Surrogate-model predictions:

According to ML-r²SCAN+rVV10, Pnma PrScO3(100) on Fm-3m K2Se(110) has a shortest interatomic distance across the interface of 2.58 Å. According to ML-r²SCAN+rVV10, Fm-3m Al(100) on F-43m ScAuSn(100) has a shortest interatomic distance across the interface of 2.62 Å. According to ML-r²SCAN+rVV10, Sb₂Te₂Se (0001) on a ZnSe (110) substrate has a shortest interatomic distance across the interface of 3.58 Å. At the ML-r²SCAN+rVV10 level, NaBr (100) on a Cu₂ZnSnS₄ (100) substrate shows a shortest interatomic distance across the interface of 3.02 Å. According to ML-r²SCAN+rVV10, Nb₃Si₂ (100) on a Ca₂AsI (101̄1) substrate has a shortest interatomic distance across the interface of 2.64 Å. At the ML-r²SCAN+rVV10 level, Fm-3m Rh(100) on P3121 BeF2(10-10) shows a shortest interatomic distance across the interface of 2.18 Å. At the ML-r²SCAN+rVV10 level, Fm-3m ZrB12(111) on Pnma MoO3(100) shows a shortest interatomic distance across the interface of 1.39 Å. At the ML-r²SCAN+rVV10 level, BaAg₅ (101̄0) on a Rb₂PtS₂ (011) substrate shows a shortest interatomic distance across the interface of 2.69 Å. According to ML-r²SCAN+rVV10, trigonal La₂O₃ (0001) on a CdTe (100) substrate, lattice match 2 has a shortest interatomic distance across the interface of 2.25 Å. According to ML-r²SCAN+rVV10, AlTi₄N₃ (0001) on a KDyS₂ (101̄4) substrate, lattice match 2 has a shortest interatomic distance across the interface of 2.46 Å. At the ML-r²SCAN+rVV10 level, I4/mmm TiAl3(101) on Pmc21 AlInN2(010) [wurtzite (10-10)] shows a shortest interatomic distance across the interface of 1.85 Å. According to ML-r²SCAN+rVV10, P-6m2 NbN(10-11) on Pnma MgB4(100) has a shortest interatomic distance across the interface of 2.00 Å. According to ML-r²SCAN+rVV10, P42/mnm SnO2(101) on Fm-3m NiSi2(111) has a shortest interatomic distance across the interface of 1.65 Å. At the ML-r²SCAN+rVV10 level, Bi₂Ir₂O₇ (111) on a SrZn₂As₂ (101̄1) substrate shows a shortest interatomic distance across the interface of 1.98 Å. According to ML-r²SCAN+rVV10, Cr (111) on a ZrIr₃ (111) substrate has a shortest interatomic distance across the interface of 2.46 Å. At the ML-r²SCAN+rVV10 level, PtGe (001) on a Mo (111) substrate shows a shortest interatomic distance across the interface of 2.47 Å. According to ML-r²SCAN+rVV10, BP (110) on a CuGaS₂ (101) substrate has a shortest interatomic distance across the interface of 1.93 Å. According to ML-r²SCAN+rVV10, BeSe (110) on a Pb₂O₃ (100) substrate has a shortest interatomic distance across the interface of 1.55 Å. At the ML-r²SCAN+rVV10 level, Au (111) on a Zr₃GeO₈ (001) substrate shows a shortest interatomic distance across the interface of 2.48 Å. At the ML-r²SCAN+rVV10 level, PdSe₂ (001) on a Te₂O₅ (001) substrate shows a shortest interatomic distance across the interface of 2.74 Å. According to ML-r²SCAN+rVV10, YSi (001) on a CeO₂ (111) substrate has a shortest interatomic distance across the interface of 1.99 Å. At the ML-r²SCAN+rVV10 level, Pt₆Si₅ (001) on a MgSiN₂ (010) substrate shows a shortest interatomic distance across the interface of 1.74 Å. According to ML-r²SCAN+rVV10, Ag (111) on an Ag₂BaSnS₄ (001) substrate has a shortest interatomic distance across the interface of 2.57 Å. At the ML-r²SCAN+rVV10 level, KMgF₃ (100) on a PbS (100) substrate shows a shortest interatomic distance across the interface of 2.69 Å.